Please note that all values here are machine-learned estimates of the indicated method's results, not actual calculations or measurements. Some random noise has been added.

The neutral binding energy (referenced to the two isolated neutral defects, positive if pairing is favoured) for an interstitial Ni atom with a single Br atom replacing O as its nearest neighbour in Sc2O3, according to ML-HSE06, is 0.2 eV.
For the defect in Si made by adding an interstitial vanadium atom to a monovacancy with three Te substituted in its first shell (remark: all defects neutral), ML-HSE06 gives the binding energy of the added interstitial as 1.2 eV.
With ML-HSE06, the defect-pair binding energy (all species neutral, positive for attraction) for a complex of the O_Si substitutional defect and a single Zn atom replacing Si at nearest-neighbour separation in silicon is about 2.21 eV.
Result for an interstitial Ag atom at the interface of Ge(001) with an overlayer of amorphous Zr0.8Sc0.2O1.9 (remark: an idealized interface; a learned potential made the glass), ML-r2SCAN level, segregation energy (dopant energy at the best interface site minus that inside the semiconductor): -2.00 eV.
Estimated relaxed separation energy per unit area for Rh(111) deposited over 8.3 atoms of N per square nanometre on Pt-ended PtCoO2(0001) (delafossite structure) (remark: not checked against measurements) (ML-r2SCAN): 3.47 J/m².
The ML-r2SCAN number for the interface segregation energy of an extra F atom between lattice sites located at the SiGe(001)/ZrGe2 (C49) boundary (remark: an idealized interface) is -0.7 eV.
Note on the nearest-neighbour pair of an extra Pt atom between lattice sites and interstitial Co in orthorhombic Si2N2O: binding energy (separated minus paired, all defects neutral) with ML-HSE06 is 1.8 eV.
The association energy (energy released on pairing, with all species neutral) for a pair of adjacent defects in germanium comprising the Cu-on-Ge substitution and a substitutional Bi atom, according to ML-HSE06, is 1.4 eV.
The relaxed separation work (lower of the values for leaving the impurity on the film or on the substrate) for Ni2Si(210) (Co2Si structure) coated with Cu(111), with N at a coverage of 1/3 ML at the boundary (remark: this method has passed no lab check, and failed one on pairs that react), according to ML-r2SCAN+rVV10, is 2.66 J/m2.
At the ML-r2SCAN+rVV10 level, the relaxed separation work (lower of the values for leaving the impurity on the film or on the substrate) for the AgMg(110)/CuAl2-type W2B(101) boundary decorated with 0.19 ML of B (remark: this method has passed no lab check, and failed one on pairs that react) is 3.0 J/m².
With exchange and correlation described by ML-r2SCAN, the solute segregation energy (energy with the dopant at its preferred interface site less that with it in the semiconductor) for the Sb_Si substitutional defect at the plane of contact between RhSi and Si(001) (remark: an idealized interface) is -1.47 eV.
The ML-r2SCAN+rVV10 data give the work of separation after relaxation for Sb(0001)/fluorite-type SrF2(111) with a sheet density of 4.6e14 P atoms per cm² between film and substrate (remark: this method failed a lab check: a work of adhesion's change between two substrates) as 0.28 J/m².
If you need the binding energy (separated minus paired, all defects neutral) for the 1NN complex of one Mo atom in an interstitial position with an extra Ni atom between lattice sites in α-Al2O3, ML-HSE06 gives 0.9 eV.
Evaluating the capture energy (drop in energy on adding one neutral interstitial to the neutral cluster) for an interstitial Ti atom bound to a vacant site bordered by one B in substitutional positions in Si with ML-HSE06 gives about 3.5 eV.
Turning to the defect in germanium made by adding Cu at an interstitial site to a vacant site bordered by three N in substitutional positions (remark: all defects neutral), the ML-HSE06 interstitial-to-cluster binding energy amounts to 2.38 eV.
We report the ML-HSE06 pair binding energy for ZnO with substitutional C on the Zn site sitting right next to interstitial Nb (remark: all defects neutral) as 4.5 eV.
